Machine-learning estimates.

Calculations on the InxGa1−xAs (x = 0.8125)/InxGa1−xAs (x = 0.4375) heterojunction on a (001) InAs substrate with ML-HSE06 with spin–orbit coupling (remark: this method failed a lab check) yield a hole barrier from In0.8125Ga0.1875As into In0.4375Ga0.5625As of -0.1 eV.

With ML-HSE06 with spin–orbit coupling, we obtain for the ZnxCd1−xSe (x = 0.5625)/InxAl1−xAs (x = 0.3125) heterojunction on a (001) InP substrate (remark: this method failed a lab check) a hole barrier from Zn0.5625Cd0.4375Se into In0.3125Al0.6875As of -0.6 eV.

Calculations on the Si1−xSnx (x = 0.125)/CdS heterojunction on a (001) Ge substrate with ML-HSE06 with spin–orbit coupling (remark: this method failed a lab check) yield a hole barrier from Si0.875Sn0.125 into CdS of 1.5 eV.

Calculations on the InP1−xSbx (x = 0.4375)/In0.1875Al0.8125As0.5Sb0.5 heterojunction on a (001) In0.375Al0.625Sb substrate with ML-HSE06 with spin–orbit coupling (remark: this method failed a lab check) yield a hole barrier from InP0.5625Sb0.4375 into In0.1875Al0.8125As0.5Sb0.5 of 0.1 eV.

Calculations on the In0.5625Ga0.4375As0.875P0.125/In0.5625Al0.4375As0.6875P0.3125 heterojunction on a (001) GaSb substrate with ML-HSE06 with spin–orbit coupling (remark: this method failed a lab check) yield a hole barrier from In0.5625Ga0.4375As0.875P0.125 into In0.5625Al0.4375As0.6875P0.3125 of 0.3 eV.

With ML-HSE06 with spin–orbit coupling, we obtain for the CdS1−xTex (x = 0.75)/GaSb heterojunction on a (001) InP substrate (remark: this method failed a lab check) a hole barrier from CdS0.25Te0.75 into GaSb of -0.8 eV.

Calculations on the In0.1875Al0.8125As0.5625P0.4375/Si1−xGex (x = 0.75) heterojunction on a (001) GaP substrate with ML-HSE06 with spin–orbit coupling (remark: this method failed a lab check) yield a hole barrier from In0.1875Al0.8125As0.5625P0.4375 into Si0.25Ge0.75 of -1.0 eV.

With ML-HSE06 with spin–orbit coupling, we obtain for In0.875Al0.125As0.8125Sb0.1875/In0.25Al0.75As0.5Sb0.5 on GaP0.0625Sb0.9375(001) (remark: this method failed a lab check) a hole barrier from In0.875Al0.125As0.8125Sb0.1875 into In0.25Al0.75As0.5Sb0.5 of 0.1 eV.

Calculations on InAs0.75Sb0.25/InAs on InAs0.9375Sb0.0625(110) with ML-HSE06 with spin–orbit coupling (remark: this method failed a lab check) yield a hole barrier from InAs0.75Sb0.25 into InAs of 0.3 eV.

With ML-HSE06 with spin–orbit coupling, we obtain for the GaAs1−xSbx (x = 0.0625)/Si1−xGex (x = 0.28125) heterojunction on a (001) Ge0.9Sn0.1 substrate (remark: this method failed a lab check) a hole barrier from GaAs0.9375Sb0.0625 into Si0.71875Ge0.28125 of 0.0 eV.

With ML-HSE06 with spin–orbit coupling, we obtain for the In0.5Al0.5As0.375P0.625/In0.125Al0.4375Ga0.4375P heterojunction on a (001) InP substrate (remark: this method failed a lab check) a hole barrier from In0.5Al0.5As0.375P0.625 into In0.125Al0.4375Ga0.4375P of -0.1 eV.

With ML-HSE06 with spin–orbit coupling, we obtain for the Zn0.375Mg0.625Se0.375Te0.625/In0.8125Al0.1875As0.9375Sb0.0625 heterojunction on a (110) InAs substrate (remark: this method failed a lab check) a hole barrier from Zn0.375Mg0.625Se0.375Te0.625 into In0.8125Al0.1875As0.9375Sb0.0625 of -0.8 eV.

Calculations on GaAs0.75P0.25/Al0.25Ga0.75As0.375P0.625 on GaAs(110) with ML-HSE06 with spin–orbit coupling (remark: this method failed a lab check) yield a hole barrier from GaAs0.75P0.25 into Al0.25Ga0.75As0.375P0.625 of 0.3 eV.

Calculations on Hg0.1875Mg0.8125S0.75Te0.25/Zn0.5625Mg0.4375S0.0625Se0.6875Te0.25 on InP(001) with ML-HSE06 with spin–orbit coupling (remark: this method failed a lab check) yield a hole barrier from Hg0.1875Mg0.8125S0.75Te0.25 into Zn0.5625Mg0.4375S0.0625Se0.6875Te0.25 of -0.3 eV.

With ML-HSE06 with spin–orbit coupling, we obtain for the Ge1−xSnx (x = 0.09375)/Si1−xGex (x = 0.40625) heterojunction on a (001) Ge substrate (remark: this method failed a lab check) a hole barrier from Ge0.90625Sn0.09375 into Si0.59375Ge0.40625 of 0.5 eV.

Calculations on Si0.125Ge0.875/Si0.15625Ge0.84375 on Si0.75Ge0.25(001) with ML-HSE06 with spin–orbit coupling (remark: this method failed a lab check) yield a hole barrier from Si0.125Ge0.875 into Si0.15625Ge0.84375 of 0.0 eV.

With ML-HSE06 with spin–orbit coupling, we obtain for the AlAs/In0.4375Al0.0625Ga0.5As heterojunction on a (001) InP substrate (remark: this method failed a lab check) a hole barrier from AlAs into In0.4375Al0.0625Ga0.5As of -0.4 eV.

With ML-HSE06 with spin–orbit coupling, we obtain for In0.625Ga0.375As/In0.3125Al0.6875As on InP(001) (remark: this method failed a lab check) a hole barrier from In0.625Ga0.375As into In0.3125Al0.6875As of 0.3 eV.

With ML-HSE06 with spin–orbit coupling, we obtain for the InP/AlAs heterojunction on a (001) In0.375Al0.625As substrate (remark: this method failed a lab check) a hole barrier from InP into AlAs of 0.0 eV.

Calculations on the Si1−xGex (x = 0.71875)/Si1−xGex (x = 0.59375) heterojunction on a (001) Si0.15625Ge0.84375 substrate with ML-HSE06 with spin–orbit coupling (remark: this method failed a lab check) yield a hole barrier from Si0.28125Ge0.71875 into Si0.40625Ge0.59375 of 0.1 eV.

Calculations on the AlAs1−xSbx (x = 0.625)/InxAl1−xSb (x = 0.4375) heterojunction on a (001) InAs substrate with ML-HSE06 with spin–orbit coupling (remark: this method failed a lab check) yield a hole barrier from AlAs0.375Sb0.625 into In0.4375Al0.5625Sb of -0.5 eV.

With ML-HSE06 with spin–orbit coupling, we obtain for the Si0.59375Ge0.28125Sn0.125/Ge heterojunction on a (001) GaP substrate (remark: this method failed a lab check) a hole barrier from Si0.59375Ge0.28125Sn0.125 into Ge of -0.3 eV.

Calculations on the GaSb/InxAl1−xAs (x = 0.875) heterojunction on a (001) In0.375Al0.625As substrate with ML-HSE06 with spin–orbit coupling (remark: this method failed a lab check) yield a hole barrier from GaSb into In0.875Al0.125As of 0.8 eV.

With ML-HSE06 with spin–orbit coupling, we obtain for the GaP1−xSbx (x = 0.625)/AlxGa1−xAs (x = 0.3125) heterojunction on a (001) AlAs0.9375P0.0625 substrate (remark: this method failed a lab check) a hole barrier from GaP0.375Sb0.625 into Al0.3125Ga0.6875As of 0.9 eV.

Calculations on the Si1−xGex (x = 0.40625)/InxAl1−xAs (x = 0.25) heterojunction on a (001) Si0.96875Sn0.03125 substrate with ML-HSE06 with spin–orbit coupling (remark: this method failed a lab check) yield a hole barrier from Si0.59375Ge0.40625 into In0.25Al0.75As of 0.2 eV.

Calculations on AlAs0.625P0.375/AlAs0.5625Sb0.4375 on InP(001) with ML-HSE06 with spin–orbit coupling (remark: this method failed a lab check) yield a hole barrier from AlAs0.625P0.375 into AlAs0.5625Sb0.4375 of -0.4 eV.

With ML-HSE06 with spin–orbit coupling, we obtain for the InxGa1−xAs (x = 0.25)/In0.4375Al0.375Ga0.1875As0.5P0.5 heterojunction on a (001) GaAs substrate (remark: this method failed a lab check) a hole barrier from In0.25Ga0.75As into In0.4375Al0.375Ga0.1875As0.5P0.5 of 0.5 eV.

With ML-HSE06 with spin–orbit coupling, we obtain for the In0.6875Ga0.3125As0.0625P0.75Sb0.1875/InxAl1−xSb (x = 0.0625) heterojunction on a (001) GaSb substrate (remark: this method failed a lab check) a hole barrier from In0.6875Ga0.3125As0.0625P0.75Sb0.1875 into In0.0625Al0.9375Sb of -0.1 eV.

With ML-HSE06 with spin–orbit coupling, we obtain for the In0.3125Al0.3125Ga0.375As0.75Sb0.25/Al0.125Ga0.875As0.0625Sb0.9375 heterojunction on a (001) InAs substrate (remark: this method failed a lab check) a hole barrier from In0.3125Al0.3125Ga0.375As0.75Sb0.25 into Al0.125Ga0.875As0.0625Sb0.9375 of -0.3 eV.

With ML-HSE06 with spin–orbit coupling, we obtain for the InxGa1−xAs (x = 0.3125)/HgxMg1−xSe (x = 0.3125) heterojunction on a (001) InP substrate (remark: this method failed a lab check) a hole barrier from In0.3125Ga0.6875As into Hg0.3125Mg0.6875Se of 1.1 eV.

With ML-HSE06 with spin–orbit coupling, we obtain for the InxGa1−xN (x = 0.125)/In0.3125Al0.4375Ga0.25N heterojunction on a (0001) GaN substrate (remark: this method failed a lab check) a hole barrier from In0.125Ga0.875N into In0.3125Al0.4375Ga0.25N of 0.1 eV.

With ML-HSE06 with spin–orbit coupling, we obtain for the Hg0.5625Zn0.1875Cd0.25Te/Hg0.25Cd0.625Mg0.125Te heterojunction on a (110) CdTe substrate (remark: this method failed a lab check) a hole barrier from Hg0.5625Zn0.1875Cd0.25Te into Hg0.25Cd0.625Mg0.125Te of 0.2 eV.